Rough figures, taken from calculations and perturbed at random

monoclinic HfO2, Lu_Hf-Y_Hf complex | approximate HSE06 (remark: the host may rearrange around Lu_Hf–Y_Hf(+1)) | ε(+1/0) measured down from the conduction band edge: 5.46 eV